These calculated values have been blurred a little, so none is exact.

Note on calcium replacing gallium neighboring indium replacing gallium in gallium nitride: Eb (Ca_Ga⁰ + In_Ga⁰ ⇌ (Ca_Ga-In_Ga)⁰, positive means attraction) with approximate r2SCAN meta-GGA is about 0.2 eV.
Entry for Bi substituting for Ge or Si at the Ge/Si(001) heterointerface (sheet concentration of 1.69×10¹⁴ atoms/cm²): approximate r2SCAN meta-GGA dopant segregation energy (interface minus Si bulk) = 0.09 eV.
Q: What is the approximate HSE06 hybrid DFT (0 0 1) in-plane migration barrier for Siᵢ migration in zinc oxide (4+ charge state)? A: 2.1 eV.
Note that the approximate HSE06 hybrid DFT Eb (Fermi level in the middle of the gap, positive means attraction) for fluorine replacing oxygen neighboring scandium replacing magnesium in magnesium oxide is -0.42 eV.
The approximate r2SCAN with HSE06 band edges value of the p-type SBH for a TaIr contact on Ge(001) (remark: this method failed its lab check) is 0.24 eV.
The approximate r2SCAN (VASP, relaxed, spin orbit: False) data give the electron SBH shift for sample 3 of the contact of amorphous Pt₀.₅₀Si₀.₅₀ on silicon with Si replaced by In at plane 2, site 1 (4 Si neighbours) as -0.01 eV.
Approximate r2SCAN meta-GGA predicts the (+/0) charge transition level above the VBM for lanthanum replacing zirconium neighboring hydrogen in an interstitial position in m-zirconia to be about 0.21 eV.
For beryllium replacing boron in h-boron nitride (P6₃/mmc), approximate r2SCAN meta-GGA gives the (0/-) charge transition level above the VBM as 0.68 eV.
In this work, the valence band offset ΔEv (positive if lower in BN) for MnF₂(100) (P4₂/mnm) deposited on BN(0001) (P6₃/mmc) at the approximate r2SCAN+rVV10 with HSE06 band edges level is -1.2 eV.
Next is Mg on C's site next to a vacancy of C in C (Fd-3m), where approximate r2SCAN meta-GGA puts the Eb (Mg_C⁻ + Va_C⁻ ⇌ (Mg_C-Va_C)²⁻, positive means attraction) at about 7.92 eV.
As for fluorine replacing oxygen neighboring titanium replacing magnesium in magnesium oxide, the Eb (F_O⁺ + Ti_Mg⁺ ⇌ (F_O-Ti_Mg)²⁺, positive means attraction) with approximate r2SCAN meta-GGA comes out at -0.55 eV.
For the segregation energy normalised per defect of a Σ7(123) grain boundary in Rh with F in hole 1, approximate r2SCAN meta-GGA yields -1.6 eV.
The approximate r2SCAN (VASP, relaxed) number for the segregation energy relative to the bulk of wide sample 3 of an amorphous Ti₀.₅₀(Si,Ge)0.50 contact on Si₀.₅Ge₀.₅ with S in place of Si at site 3 of atomic layer 1 (neighboring atoms: 2 Ti, 2 Ge and 1 Si) is about -2.77 eV.
Evaluating the (+/0) charge transition level above the VBM for F on O's site next to La on Hf's site in HfZrO4 (Pc, an ordered alloy) with approximate HSE06 hybrid DFT gives about 0.68 eV.
Modelling an oxygen–silicon divacancy in disilicon dinitride oxide (Cmc2₁) (remark: v_O–v_Si(-3) may not be converged; v_O–v_Si(-4) may not be converged) with approximate HSE06 hybrid DFT, one finds that the (3-/4-) charge transition level above the VBM is about 6.2 eV.
For C replacing As at the interface between AlAs and the GaAs(001) substrate (sheet concentration of 0.78×10¹⁴ atoms/cm²), the dopant energy at the interface relative to that in bulk AlAs expected from approximate r2SCAN meta-GGA is -0.11 eV.
For the E_seg at the most stable site for the Cu(vanadium) alloy at 450 K, the approximate r2SCAN meta-GGA value is about -0.36 eV.
What does approximate r2SCAN+rVV10 with HSE06 band edges give for the p-type SBH of 1L-ZrSe₃ on a Tl(0001) electrode (remark: the sheet didn't stay whole; this method failed a lab check: a barrier's change between two contacts, against spectra)? 0.4 eV.
